Estimates from a network trained on simulations for materials that may not exist (not calculations).

formula; method; unrelaxed work of adhesion [J/m2]
1L GeS in contact with Ag(100); ML-r2SCAN+rVV10; 0.82
1L GeS in contact with Bi(0001); ML-r2SCAN+rVV10; 0.36
1L HfSe2 in contact with Zr(0001); ML-r2SCAN+rVV10; 2.17
1L GeSe in contact with HfN(100); ML-r2SCAN+rVV10; 1.68